Compound & Symmetry & Case & Theory & Result \\
\hline
CoTa₃Zr₂(101̄0) surface & P6₃/mmc & - & ML-DFT-r2SCAN & energy of fluorine adsorption with the regularized-restored SCAN (r²SCAN) functional -2.92 eV \\
IrNiLu(001) surface & Imma & - & ML-DFT-r2SCAN & energy of oxygen adsorption with the regularized-restored SCAN (r²SCAN) functional -1.76 eV \\
Ag2CrO2F & P-3m1 & (10-12) surface & ML-RPBE & hydrogen adsorption energy calculated with the RPBE functional -0.26 eV \\
Cu₃Ac(101̄0) surface & P6₃/mmc & - & ML-RPBE & oxygen adsorption energy calculated with the RPBE functional -1.81 eV \\